{"compound": "trigonal Bi3MgY2", "space_group": "No. 164", "method": "ML-r2SCAN meta-GGA", "bulk modulus [GPa]": 51}
{"compound": "tetragonal Au5AgMg4", "space_group": "No. 123", "method": "ML-r2SCAN meta-GGA", "bulk modulus [GPa]": 97}
{"compound": "Sr2Pd3CuSi4", "space_group": "P-4m2", "method": "ML-r2SCAN meta-GGA", "bulk modulus [GPa]": 100}
{"compound": "orthorhombic Ba4SrSb2PdO12", "space_group": "No. 71", "method": "ML-r2SCAN meta-GGA", "bulk modulus [GPa]": 118}
{"compound": "monoclinic Mo3Dy2O12", "space_group": "No. 15", "method": "ML-r2SCAN meta-GGA", "bulk modulus [GPa]": 81}
{"compound": "AgCoRuAl", "space_group": "F-43m", "method": "ML-r2SCAN meta-GGA", "bulk modulus [GPa]": 161}
{"compound": "triclinic MnMo2V3As6O24", "space_group": "No. 1", "method": "ML-r2SCAN+U", "bulk modulus [GPa]": 107}
{"compound": "rhombohedral Ir8S9", "space_group": "No. 166", "method": "ML-r2SCAN+rVV10", "bulk modulus [GPa]": 169}
{"compound": "SrYAuSe3", "space_group": "P21/m", "method": "ML-r2SCAN+rVV10", "bulk modulus [GPa]": 47}
{"compound": "Pr2Rh3Al", "space_group": "R-3m", "method": "ML-r2SCAN meta-GGA", "bulk modulus [GPa]": 127}
{"compound": "orthorhombic Ir5GaSc12Mg9", "space_group": "No. 71", "method": "ML-r2SCAN meta-GGA", "bulk modulus [GPa]": 73}
{"compound": "orthorhombic Au4Ag2Zn9Eu2", "space_group": "No. 74", "method": "ML-r2SCAN meta-GGA", "bulk modulus [GPa]": 87}
{"compound": "tetragonal ordered CaCu2Sb0.5As1.5", "space_group": "No. 115", "method": "ML-r2SCAN meta-GGA", "bulk modulus [GPa]": 83}
{"compound": "monoclinic Au2Sr8P", "space_group": "No. 12", "method": "ML-r2SCAN meta-GGA", "bulk modulus [GPa]": 19}
{"compound": "rhombohedral W3HfNiO12", "space_group": "No. 148", "method": "ML-r2SCAN meta-GGA", "bulk modulus [GPa]": 23}
{"compound": "orthorhombic ZnBaOSe", "space_group": "No. 62", "method": "ML-r2SCAN meta-GGA", "bulk modulus [GPa]": 53}
{"compound": "monoclinic Ta2NdLa3Se11", "space_group": "No. 14", "method": "ML-r2SCAN+rVV10", "bulk modulus [GPa]": 64}
{"compound": "Cd2TeBr3", "space_group": "P21/c", "method": "ML-r2SCAN+rVV10", "bulk modulus [GPa]": 22}
{"compound": "trigonal Ba5Sb5Pt2W3O30", "space_group": "No. 149", "method": "ML-r2SCAN+U", "bulk modulus [GPa]": 81}
{"compound": "tetragonal CuNbHf", "space_group": "No. 129", "method": "ML-r2SCAN meta-GGA", "bulk modulus [GPa]": 145}
{"compound": "triclinic Zn24Mg7CaO32", "space_group": "No. 1", "method": "ML-r2SCAN meta-GGA", "bulk modulus [GPa]": 136}
{"compound": "AgMoO(AsO4)", "space_group": "C2/c", "method": "ML-r2SCAN meta-GGA", "bulk modulus [GPa]": 83}
{"compound": "LaScSn2As3", "space_group": "P-3m1", "method": "ML-r2SCAN meta-GGA", "bulk modulus [GPa]": 49}
{"compound": "trigonal W4Ta3N9", "space_group": "No. 162", "method": "ML-r2SCAN meta-GGA", "bulk modulus [GPa]": 306}
{"compound": "GdN12", "space_group": "Fm-3m", "method": "ML-r2SCAN meta-GGA", "bulk modulus [GPa]": 39}
{"compound": "tetragonal Zr3SiO8", "space_group": "No. 121", "method": "ML-r2SCAN meta-GGA", "bulk modulus [GPa]": 215}
{"compound": "tetragonal Ru2PtFeCo2Ti2", "space_group": "No. 115", "method": "ML-r2SCAN meta-GGA", "bulk modulus [GPa]": 212}
{"compound": "trigonal GaIn2La3", "space_group": "No. 164", "method": "ML-r2SCAN meta-GGA", "bulk modulus [GPa]": 52}
{"compound": "tetragonal RuNiMnSi2", "space_group": "No. 119", "method": "ML-r2SCAN meta-GGA", "bulk modulus [GPa]": 186}
{"compound": "orthorhombic AlGa2Ir2NiHf3", "space_group": "No. 38", "method": "ML-r2SCAN meta-GGA", "bulk modulus [GPa]": 180}
{"compound": "Zr5B4", "space_group": "P-6m2", "method": "ML-r2SCAN meta-GGA", "bulk modulus [GPa]": 144}
{"compound": "hexagonal Pd6SrSi4", "space_group": "No. 187", "method": "ML-r2SCAN meta-GGA", "bulk modulus [GPa]": 154}